Properties predicted by machine learning for materials that may not exist:

According to ML-r2SCAN, a (01-12)-oriented surface of Ag₆SnH₁₂ (space group R-3, rhombohedral) has an electron work function of 4.6 eV.

According to ML-r2SCAN, the (Cu_Se + Se_Cu) defect complex in Cu₆TeSe₂ (space group C2, monoclinic) (charge: 0) has an energy required to interchange two atoms on nearby lattice sites of 2.1 eV.

At the ML-r2SCAN level, a (100)-oriented surface of xenotime-type lutetium arsenate shows a VBM depth below vacuum of 7.9 eV.

According to ML-r2SCAN, amorphous Fe46Co37P17 (remark: a learned potential made the glass; the modulus is about 15% above a fully relaxed glass's) has a modulus of elasticity in tension of 156 GPa.

According to ML-r2SCAN+rVV10, BaHfN₂(001) covered by triclinic HfZrO₄(101) [baddeleyite (-101)] (remark: this method failed a lab check) has an ideal work of separation of 1.6 J m⁻².

According to ML-r2SCAN+rVV10, single-layer MoS₂ on a TiN(100) electrode has an ideal work of separation (unrelaxed) of 0.8 J m⁻².

At the ML-r2SCAN+rVV10 with HSE06 band edges level, Fm-3m BaF2(111) on P-3m1 Mg3Sb2(0001), fit 2 shows a valence-band edge of BaF₂ above that of Mg₃Sb₂ of -6.6 eV.

According to ML-r2SCAN+D3, amorphous As₁₇Ga₄₅Sb₃₈ (remark: a learned potential made the glass) has an E_form of -0.3 eV per atom.